formula & symmetry & case & functional & remark & transition level above valence band (+1/0) [eV] \\
\hline
Ga$_2$AlN$_3$ & Cmc2$_1$, No. 36 & Fe substitutional on Ga & ML-r2SCAN with HSE06 band edges & further charges may be stable & 0.59 \\
Ti4Mn2Ag6Ge3S9 & P1 & Ge on Mn's site & ML-HSE & further charges may be stable & 0.36 \\